# Surrogate-model predictions

KNbO3/SrZrO3 on BaTiO3(001) | an ML model of a dielectric-dependent hybrid + SOC (remark: this method failed a lab check) | valence band offset ΔE_v (positive if lower in the second layer): 0.49 eV
amorphous 53.1Y2O3·23.9Ta2O5·23SiO2 | an ML model of a learned potential | specific mass: 5.69 g/cm3
hexagonal AuPd2Ge3 (#191) | ML-DFT (r2SCAN) | intraband plasma frequency: 5.97 eV
amorphous 98SiO2·2Ta2O5 | an ML model of a learned potential | specific mass: 2.39 g/cm3
cubic Ba2Si (#225), barium vacancy (V_Ba), at the defect's most favorable μ limit | ML-r2SCAN with HSE06 band edges (remark: further charges may be stable) | defect formation enthalpy with the Fermi energy at midgap: 2.02 eV
monoclinic LaIn3S6 (#11), (100) surface plane | ML-r2SCAN+rVV10 | VBM depth below vacuum: 6.33 eV
GaP/In0.0625Al0.1875Ga0.75As on GaAs(001) | ML-HSE06 + SOC (remark: this method failed a lab check) | conduction band offset ΔE_c (positive if lower in the first layer): 0.06 eV
tetragonal LuScPb (#139) | ML-DFT (r2SCAN) | bulk modulus K: 65 GPa
hexagonal PdTe(10-10) with a rock-salt NbN(100) overlayer | ML-r2SCAN+rVV10 (remark: this method failed a lab check) | ideal work of separation (W_sep): 1.29 J/m2
monoclinic ordered Al2.625In0.375CoS6 (#4) | ML-r2SCAN+U+rVV10 | G: 28.0 GPa
tetragonal CuGa3Al2As6 (#115), (116) surface plane | ML-DFT (r2SCAN) | workfunction: 5.12 eV
a-Si0.78La0.22O0.985N0.604 | ML-DFT (r2SCAN) (remark: a learned potential made the glass) | estimated E_gap (incl. tail states): 3.28 eV